Properties predicted by machine learning for known or invented materials (not calculations).

## NiScIO6 (space group P42nm, no. 102)
ML-r²SCAN results
hole effective mass along c: 18.0 m₀

## Sc8ZnAl2 (space group P4mm, no. 99)
ML-r²SCAN results
absorption cross section per unit volume of a small sphere in water from 400 to 700 nm: 19.5 μm²/μm³

## HfNiPdCu (space group Pmmm, no. 47)
ML-r²SCAN results
v_l: 4.70 km s⁻¹

## BaAu6Si (space group R-3m, no. 166)
ML-r²SCAN results
B/G ratio: 5.08

## VGa6Sr2 (space group I4mm, no. 107)
ML-r²SCAN results
magnitude of the spin polarization at the Fermi level: 0.3 %

## Na9La2YO6 (space group P42/mnm, no. 136)
ML-r²SCAN results
average phonon frequency: 203 cm-1

## ullmannite-type BiIrSe, N_Se center
ML-HSE06 results
remark: further charges may be stable
charge-state transition level (0/+1) under the CBM: 0.78 eV

## Re3S4Sb (space group P21/c, no. 14)
ML-r2SCAN + SOC results
spin splitting of the valence band: 0.00 meV